{"compound": "LaSrSbTe", "space_group": "R3m", "system": "carbon atom occupying an antimony lattice site (C_Sb)", "method": "ML-r2SCAN+rVV10 with HSE06 band edges", "remark": "further charges may be stable", "(-1/0) level relative to the valence band maximum [eV]": 0.16}